These calculated values have been blurred a little, so none is exact

1. quartz (SiO2) (P3221), complex of S occupying one O site and P at a site normally held by Si at nearest-neighbour separation: approximate HSE06 binding energy of the complex formed via P_Si(-1) + S_O(0) → P_Si–S_O(-1) 0.92 eV
2. wurtzite AlN, nearest-neighbour pair of the N monovacancy and the O_N substitutional defect: approximate HSE06 binding energy, neutral complex from neutral partners 1.29 eV
3. theta-Al2O3, first-neighbour pair formed by a single Ga atom replacing Al and Hf substituting for Al: approximate HSE06 binding energy for all-neutral constituents 0.11 eV
4. HfZrO4 (Pc), W on Hf's site next to Y on Hf's site, an ordered alloy: approximate HSE06 fixed-charge binding energy for W_Hf(+2) + Y_Hf(-1) → W_Hf–Y_Hf(+1) 0.53 eV